Surrogate-model predictions

compound	space group	system	method	remark	result
zinc-blende CdTe	-	cadmium-site scandium adjacent to nitrogen in an interstitial position	ML-predicted HSE06 hybrid DFT	shallow levels aren't counted	E(0/+) - E_VBM 0.25 eV
zinc-blende AlAs	-	aluminum-site zirconium adjacent to fluorine in an interstitial position	ML-HSE06 hybrid DFT	shallow levels aren't counted	E(0/2+) - E_VBM 0.16 eV
baddeleyite-type HfO2	-	oxygen-site phosphorus adjacent to hafnium-site strontium	ML-estimated HSE06 hybrid DFT	shallow levels aren't counted	E(-/+) - E_VBM 2.89 eV
HfZrO4	Pc, monoclinic	zirconium-site gallium adjacent to hafnium-site titanium, an ordered alloy	surrogate HSE06 hybrid DFT	shallow levels aren't counted	E(-/0) - E_VBM 0.89 eV